# Estimates from a network trained on simulations for materials that may not exist (not calculations)

formula & functional & remark & metal gate effective work function [eV] \\
\hline
film of crystalline Pt$_3$Au on amorphous SiO$_2$ & ML-r²SCAN & a learned potential made the glass; this method failed a lab check & 5.33 \\
MnTa on amorphous HfO2 with 4.5 O/nm² between them & ML-r²SCAN & a learned potential made the glass; this method failed a lab check & 4.10 \\